Machine-learning estimates, not calculations

| Crystal | Symmetry | System | Method | Remark | Result |
|---|---|---|---|---|---|
| zinc-blende SiGe | F-43m | Si on Ge's site next to interstitial vanadium (V, which isn't a vacancy), an ordered alloy | ML-estimated HSE | - | Eb (> 0 is attractive) for neutral defects 0.51 eV |
| ZnO | - | Zn-vacancy-assisted migration of Zn-site Sr, doubly negative | ML-predicted r²SCAN | - | migration barrier 1.62 eV |
| cubic Sc2O3 | - | Sc self-interstitial paired with interstitial Li | ML-HSE | shallow levels aren't counted | (3+/2+) thermodynamic transition level above the valence band edge 4.1 eV |
| Si | - | interstitial Mn paired with interstitial Mn | ML-HSE | shallow levels aren't counted | (2+/+) thermodynamic transition level above the valence band edge 0.69 eV |
| diamond (C) | - | interstitial Cr paired with substitutional Si | ML-estimated HSE | shallow levels aren't counted | donor ionization energy (+/0) 1.65 eV |
| beta-Ga2O3 | #12 | Ta substitutional on Ga paired with an In substitutional on Ga | surrogate HSE | - | Eb (> 0 is attractive) for In_Ga[0] + Ta_Ga[2+] → (In_Ga-Ta_Ga)[2+] 0.03 eV |
| polar orthorhombic HfO2 | - | interstitial Ru diffusion, net charge +4 | surrogate HSE | - | migration barrier 3.2 eV |
| wurtzite GaN | P63mc | Mn on Ga's site next to Na on Ga's site | estimated HSE | shallow levels aren't counted | (+/0) thermodynamic transition level above the valence band edge 0.38 eV |